According to ML-r²SCAN, HfZrTiN4 (I-4) has a static dielectric constant of 67.

At the ML-r²SCAN level, Ba3HgNb2O9 (P-3m1) shows a static dielectric constant of 91.

At the ML-r2SCAN and r2SCAN+rVV10 level, C5H11Cl2O3V (P-1) shows a static dielectric constant of 4.16.

At the ML-r²SCAN level, Sr2PdI6 (Cmce) shows a static dielectric constant of 9.3.

According to ML-r²SCAN, Mg31MnO32 (Pm-3m) has a static dielectric constant of 9.7.

At the ML-r²SCAN level, CsBaF3 (Pnma) shows a static dielectric constant of 9.5.

At the ML-r²SCAN level, AcGeSbO6 (P-31c) shows a static dielectric constant of 12.7.

At the ML-r²SCAN level, Bi3O4Br (Cmcm) shows a static dielectric constant of 31.2.

According to ML-r2SCAN and r2SCAN+rVV10, SrYSi4N7 (P6_3mc) has a static dielectric constant of 12.7.

At the ML-r2SCAN+U and HSE06 level, BaLaIrO4 (I4mm) shows a static dielectric constant of 18.8.

According to ML-r2SCAN and r2SCAN+rVV10, CaHPO3·H2O (P2_1/c) has a static dielectric constant of 6.25.

According to ML-r2SCAN+rVV10, with HSE06's ε∞, Mg12Cu3TcTe16 (I-43m) has a static dielectric constant of 7.7.

According to ML-r²SCAN, ZnF2 (P42/nmc) has a static dielectric constant of 8.4.

According to ML-HSE06, FeHfTaO6 (Pna2_1) has a static dielectric constant of 31.4.

At the ML-r²SCAN level, NdSmGa2O6 (P2_1/m) shows a static dielectric constant of 20.9.

At the ML-r²SCAN level, CaBe3GaO5 (Cmmm) shows a static dielectric constant of 12.8.

According to ML-r2SCAN and r2SCAN+rVV10, LiAl2(OH)6Br layered double hydroxide has a static dielectric constant of 6.19.

At the ML-r2SCAN and HSE06 level, Si3(BO3)4 (I-43d) shows a static dielectric constant of 3.78.

According to ML-r2SCAN and r2SCAN+rVV10, BiAsO4 (P2_1/m) has a static dielectric constant of 21.1.

At the ML-HSEsol level, Rb2InGaTe4 (I-42m) shows a static dielectric constant of 9.3.

At the ML-r²SCAN level, BaAc2PdO5 (P4/mbm) shows a static dielectric constant of 28.7.

At the ML-r²SCAN level, Na2LiAl3Ge6Se12 (Cm) shows a static dielectric constant of 29.7.

At the ML-r²SCAN level, Ac6MoWBr3Cl3O12 (P6_3/m) shows a static dielectric constant of 16.9.

At the ML-PBEsol+U level, Mg10Cr4O17(PO4)2 (P63cm) shows a static dielectric constant of 9.5.